Machine-learning estimates, not calculations

| Compound | Theory | Remark | Work of separation [J/m²] |
|---|---|---|---|
| LaMg(110) covered by vanadium diboride (10$\bar{1}$1) | ML-estimated r2SCAN+rVV10 | - | 2.7 |
| Ba$_{2}$PdF$_{6}$(100) covered by NbRuSb(100) | ML-estimated r2SCAN+rVV10 | - | 1.4 |
| Ca$_{3}$SnO(110) covered by Nb$_{3}$Si$_{2}$(100) | ML-estimated r2SCAN+rVV10 | this method failed a lab check: work of separation | 1.9 |
| CuAu(001) covered by TiGa$_{3}$(112) | ML-estimated r2SCAN+rVV10 | - | 3 |
| zinc cyanamide (110) covered by titanium diboride (0001) | ML-estimated r2SCAN+rVV10 | this method failed a lab check: work of separation | 2.5 |
| P42/mnm SnO2(110) on P-3m1 AgScSe2(10-10) | ML-estimated r2SCAN+rVV10 | - | 1.7 |
| I4/mmm VNi3(101) on P-3m1 BaMg2Bi2(0001) | ML-estimated r2SCAN+rVV10 | this method failed a lab check: work of separation | 2.6 |
| cuprous chromite (11$\bar{2}$0) covered by NdZn(111) | ML-estimated r2SCAN+rVV10 | this method failed a lab check: work of separation | 2.2 |